# Machine-learning estimates for known or invented materials

1. Cs2KInAs2 (Ibam), (010) surface: ML-r2SCAN IP 1.85 eV